{"formula": "Hf3Ru2Ge", "sg": "P4/mmm", "xc": "ML-r2SCAN", "interband ε_2 at 1.25 eV": 34.0}
{"formula": "Er2AlPdAu", "sg": "Cmmm", "xc": "ML-r2SCAN", "interband ε_2 at 1.25 eV": 27.5}
{"formula": "Au2 Ga1 Zn1", "sg": "P4mm, No. 99", "xc": "ML-r2SCAN", "interband ε_2 at 1.25 eV": 32.2}
{"formula": "Ga9 Mn2 Sr1", "sg": "P6/mmm, No. 191", "xc": "ML-r2SCAN", "interband ε_2 at 1.25 eV": 34.1}
{"formula": "Rh1 Sc2 Zn16", "sg": "R3m, No. 160", "xc": "ML-r2SCAN", "interband ε_2 at 1.25 eV": 31.7}
{"formula": "Hf6Ti2CSNO3", "sg": "P-1", "xc": "ML-r2SCAN", "interband ε_2 at 1.25 eV": 24.9}
{"formula": "Ca1 Cu1 Ir1 Ni1", "sg": "R3m, No. 160", "xc": "ML-r2SCAN", "interband ε_2 at 1.25 eV": 24.6}
{"formula": "Ba1 Ge2 Mg1 Ru1", "sg": "P4/mmm, No. 123", "xc": "ML-r2SCAN", "interband ε_2 at 1.25 eV": 12.3}
{"formula": "Pt1 Y1 Zn1", "sg": "Cmcm, No. 63", "xc": "ML-r2SCAN", "interband ε_2 at 1.25 eV": 22.6}
{"formula": "Al1 Mn2 Sc2", "sg": "P4/mbm, No. 127", "xc": "ML-r2SCAN", "interband ε_2 at 1.25 eV": 26.4}
{"formula": "Hf1 Pt12 Zr3", "sg": "P4/mmm, No. 123", "xc": "ML-r2SCAN", "interband ε_2 at 1.25 eV": 16.8}
{"formula": "La1 Y1 Zr10", "sg": "Pmm2, No. 25", "xc": "ML-r2SCAN", "interband ε_2 at 1.25 eV": 38.2}